Estimates, from a fitted model

Columns: ML-estimated volume per atom [Å³ per atom]; ML-estimated Debye temperature [K]
GaBaAs 28.9, 236
Zn$_{0.49}$Mg$_{0.51}$Se 24.3, 263
Sn$_{2}$P$_{2}$Se$_{5}$ 25.4, 173
LiNiSO$_{4}$Cl 12.80, 419
LiHoBa$_{2}$O$_{5}$ 15.66, 314
NdMoO3 12.52, 438
W0.9Te0.1O3 13.46, 388
BaPr2Mg2O6 13.88, 443
SrNiAs (space group Pnma) 21.9, 267
SrHo2NiO5 12.93, 382
Sr3GaN2.55O0.45 18.37, 355
AuPt$_{6}$Cd$_{13}$La$_{3}$ 20.9, 209
CsCa$_{0.93}$Tm$_{0.07}$Cl$_{0.75}$Br$_{2.25}$ (space group Pm$\bar{3}$m) 35.4, 172
H$_{7}$Ga$_{2}$As$_{2}$B$_{7}$OCl 13.60, 268
MoGd$_{2}$S$_{3}$O$_{12}$ 13.23, 326
H$_{2}$C$_{3}$SO$_{3}$F$_{3}$ 11.77, 236
WNbSi 15.21, 424
BaNa$_{2}$O$_{2}$ 17.09, 375
AuRbS$_{2}$ 26.9, 144
Li$_{6}$Cs$_{2}$Si$_{4}$B$_{10}$O$_{27}$ 10.93, 563
ScClF8 14.77, 222
CdKSb 31.9, 180
NaV2SbTe11 31.2, 150
NbAl$_{2}$CsO$_{6}$ 14.88, 427
KB$_{2}$AsO$_{6}$ 11.74, 481
Ce$_{2}$Te$_{3}$SO$_{12}$ 15.23, 291
Ag$_{4}$Cr$_{2}$Se$_{4}$S$_{6}$Cl$_{5}$ 23.4, 177
Ir$_{2}$Pd (space group Fd$\bar{3}$m) 14.30, 381
CrH$_{8}$IN$_{4}$ 11.37, 277
C12H4S4O2F4 12.82, 230
Pb$_{7}$V$_{4}$Cl$_{18}$O$_{8}$ (space group P2$_{1}$/c) 22.1, 172
RhSn$_{4}$Yb 22.7, 225